Estimates for ideal, clean interfaces

* P21/c NdS2(010) on Cmme Pb2OClF(010): ML-estimated r2SCAN+rVV10 interfacial work of separation 0.71 J m⁻²
* cubic InSb(111)A/trigonal SrMg2Sb2(0001) interface: ML-estimated r2SCAN+rVV10 interfacial work of separation 0.86 J m⁻²
* cubic V3Ge(111)/α-Ga(001) interface: ML-estimated r2SCAN+rVV10 interfacial work of separation 3.5 J m⁻²
* orthorhombic BaMgF4(010)/orthorhombic PrScO3(100) interface: ML-estimated r2SCAN+rVV10 interfacial work of separation 0.98 J m⁻²
* P21/m Ir4Si5(001) on P4/mmm BaNb4O6(001): ML-estimated r2SCAN+rVV10 interfacial work of separation 1.74 J m⁻²
* hexagonal CrSb(10-10)/rhombohedral RbSmSe2(10-11) interface: ML-estimated r2SCAN+rVV10 (remark: this method failed a lab check: work of separation) interfacial work of separation 0.47 J m⁻²
* F-43m TiCoSb(110) on F-43m ZnSe(110): ML-estimated r2SCAN+rVV10 interfacial work of separation 1.94 J m⁻²
* cubic K2O(111)/hexagonal CdSe(11-20) interface: ML-estimated r2SCAN+rVV10 interfacial work of separation 0.26 J m⁻²